Estimates, from a fitted model

SmZrNi₃ -> ML-estimated shear modulus: 44.3 gigapascals